Surrogate-model predictions

P42/mnm FeF2(101) on I41/amd HfSiO4(110) by estimated r2SCAN+rVV10 -> work of separation 1.71 J/m²
orthorhombic Pd7Se4(010) on tetragonal SnO(001) by estimated r2SCAN+rVV10 (remark: this method failed a lab check: work of separation) -> work of separation 1.23 J/m²
tetragonal Ba2ZrO4(001) on tetragonal Cu2CdSiTe4(001) by estimated r2SCAN+rVV10 -> work of separation 0.76 J/m²
tetragonal SrO2(001) on monoclinic Al2O3(100) by estimated r2SCAN+rVV10 -> work of separation 0.48 J/m²
cubic Ir(111) on orthorhombic Ni2Si(001) by estimated r2SCAN+rVV10 -> work of separation 4.9 J/m²
tetragonal Ta2B(001) on orthorhombic LaRh(010) by estimated r2SCAN+rVV10 -> work of separation 2.94 J/m²
tetragonal CuAlTe2(001) on rhombohedral MoS2(0001) by estimated r2SCAN+rVV10 -> work of separation 0.2 J/m²
cubic Ir2P(110) on cubic CdO(100) by estimated r2SCAN+rVV10 (remark: this method failed a lab check: work of separation) -> work of separation 1.25 J/m²
orthorhombic LaRh(111) on cubic Ti3InN(110) by estimated r2SCAN+rVV10 -> work of separation 3.1 J/m²
cubic K(110) on monoclinic Lu2WO6(001) by estimated r2SCAN+rVV10 (remark: this method failed a lab check: work of separation) -> work of separation 1.01 J/m²
tetragonal FePt(100) on cubic LaPt2(110) by estimated r2SCAN+rVV10 -> work of separation 2.99 J/m²
tetragonal Gd2BiO2(101) on hexagonal LaGa2(0001) by estimated r2SCAN+rVV10 -> work of separation 2 J/m²